Machine-learning estimates, not calculations

According to ML-estimated r2SCAN+rVV10, R-3m Y2C(0001) on Fm-3m SrO(100) (remark: this method failed a lab check: work of separation) has a work of separation of 0.47 J/m².

At the ML-estimated r2SCAN+rVV10 level, Sr(111) on TiSi2(111) (C49 structure) (remark: this method has passed no lab check, and failed one on pairs that react) shows a work of separation of 1.73 J/m².

According to ML-estimated r2SCAN+rVV10, Pm-3m TmAu(111) on Pnma Ni3B(010) has a work of separation of 3.78 J/m².

At the ML-estimated r2SCAN+rVV10 level, trigonal HfTe2(0001)/trigonal SnSe2(0001) (remark: this method failed a lab check: work of separation) shows a work of separation of 0.32 J/m².